{"formula": "La2PdCu4Zn3", "sg": "Im-3m, #229", "xc": "ML-r²SCAN", "σ_abs/V for a small spherical nanoparticle in water at λ = 700–1350 nm [μm²/μm³]": 4.11}
{"formula": "C16H20BrN", "sg": "P2_1, #4", "xc": "ML-r2SCAN+rVV10", "incompressibility K [GPa]": 9}
{"formula": "Al4Ge3SiSe4", "sg": "P21/m", "xc": "ML-r2SCAN+rVV10 shifted to the HSE06 gap", "long-wavelength refractive index": 2.81}
{"formula": "CrAs2O5", "sg": "Pc, #7", "xc": "ML-r2SCAN+U", "min(E_non-FM) − E_FM [meV per magnetic atom]": -6}
{"formula": "CaMnGe2O6", "sg": "P4_2mc, #105", "xc": "ML-r2SCAN+U and HSE06", "largest longitudinal piezoelectric stress constant [C/m²]": 0.36}
{"formula": "Rb2TlGaF6", "sg": "Fm-3m, #225", "xc": "ML-r2SCAN+U", "vibrational Helmholtz energy A_vib at 1000 K [meV/atom]": -433}
{"formula": "Cu3NbTe4", "sg": "P-43m", "case": "I on Te's site, in the growth that favours it most", "xc": "ML-r2SCAN+rVV10 with HSE06 band edges", "remark": "further charges may be stable", "charge-state +1 formation energy (E_F at the VB maximum) [eV]": 0.54}
{"formula": "Sr6LuW2O12", "sg": "C2/m", "case": "at 300 K", "xc": "ML-r2SCAN+U", "κ_ph [W/m-K]": 2.76}
{"formula": "Mn4AlSnSi", "sg": "P6/mmm", "xc": "ML-r²SCAN", "absolute spin polarisation at the Fermi level [%]": 1.7}
{"formula": "MnTi2SbO8", "sg": "Pm, #6", "xc": "ML-r2SCAN+U", "slope of E_g versus pressure [meV/GPa]": -6}
{"formula": "La4O4BrF3", "sg": "P4mm, #99", "xc": "ML-r2SCAN shifted to the HSE06 gap", "direct absorption edge (α = 10 μm⁻¹) [eV]": 6.65}
{"formula": "SrYPt2P2", "sg": "Fmm2", "xc": "ML-r²SCAN", "unscreened Drude plasma energy [eV]": 3.39}